Estimated by a model fitted to DFT

HfO2 (Pca21), substitutional Ta on the Hf sublattice paired with interstitial C / ML-HSE06 / complex binding energy, Ta_Hf(-3) + C_i(-2) → Ta_Hf–C_i(-5): 0.29 eV
α-quartz GeO2 (P3121), O on the Ge sublattice as a nearest neighbour of one Cl atom in an interstitial position / ML-estimated HSE06 / binding energy (positive if they attract) (O_Ge(-2) + Cl_i(-1) → O_Ge–Cl_i(-3)): 1.26 eV
α-Al2O3, one Mo atom in place of a host Al atom directly beside an extra Be atom between lattice sites / ML-estimated HSE06 (remark: shallow levels aren't counted) / transition level for +3/+2 relative to the VBM: 3.38 eV
germanium, Bi_Ge-K_Ge complex / estimated HSE06 / binding energy of the complex formed via Bi_Ge(+1) + K_Ge(-3) → Bi_Ge–K_Ge(-2): 1.05 eV
silicon, Pd_Si substitutional defect paired with an interstitial Li atom at nearest-neighbour distance / estimated HSE06 / association energy for Pd_Si(0) + Li_i(+1) → Pd_Si–Li_i(+1): 0.32 eV
beta-Si3N4 (P63/m), Li_Si-H_i pair / ML-HSE06 / pair binding energy (Li_Si(0) + H_i(+1) → Li_Si–H_i(+1)): 1.27 eV
Si2N2O (Cmc21), 0 state of C_int, orthorhombic / ML-r2SCAN / long-range migration barrier: 2 eV
ZnSe (F-43m), Cr in interstitial configuration with charge +1, zinc-blende / estimated HSE06 / activation energy for migration: 0.43 eV